Estimated by a model fitted to DFT

1. beta-Ga2O3 (space group C2/m), nearest-neighbor pair of interstitial carbon and sulfur at an oxygen site: ML-estimated HSE06 (remark: shallow levels aren't counted) transition level for +6/+4 relative to the VBM 0.64 eV
2. 4H-SiC, F_C substitutional defect with Zn substituting for C as its nearest neighbour: ML-estimated HSE06 (remark: shallow levels aren't counted) 0/-1 level relative to the VBM 1.81 eV